Properties predicted by machine learning for possibly hypothetical materials (not simulated directly).

According to ML-DFT-r2SCAN, SrGaCH (space group P3) (remark: without LO-TO splitting) has a top zone-centre optical mode of 1656 1/cm.

At the ML-DFT-r2SCAN level, Bi6ZrO16P2 (space group C2) (remark: without LO-TO splitting) shows a top zone-centre optical mode of 1063 1/cm.